Machine-learning estimates, not calculations

Compound & Space group & System & Functional & Migration barrier [eV] \\
\hline
silicon & - & Cr in interstitial configuration in charge state +1 & estimated r2SCAN & 0.79 \\
Al2O3 & C2/m & Mn migration by the interstitial mechanism, θ-phase, charge +4 & ML-estimated r2SCAN & 1.67 \\
rutile SnO2 & - & interstitially diffusing Re in charge state +4 & estimated HSE06 & 1.75 \\
ZnO & - & interstitial Au with charge -1, wurtzite & ML-r2SCAN & 0.88 \\